Estimated by a model fitted to DFT

With estimated HSE06 hybrid DFT, we obtain for the complex formed by aluminum-site scandium and aluminum-site molybdenum in theta-aluminum(III) oxide (remark: shallow levels aren't counted) a transition level ε(0/1-) measured down from the CBM of 0.98 eV.
Calculations on the complex formed by hafnium-site sodium and oxygen-site fluorine in monoclinic hafnium(IV) oxide with ML-estimated HSE06 hybrid DFT (remark: shallow levels aren't counted) yield a transition level ε(2+/1+) measured down from the CBM of 5.4 eV.
With surrogate HSE06 hybrid DFT, we obtain for the complex formed by nitrogen-site silicon and nitrogen-site arsenic in aluminium nitride (remark: shallow levels aren't counted) a donor ionization energy (1+/0) of 2.89 eV.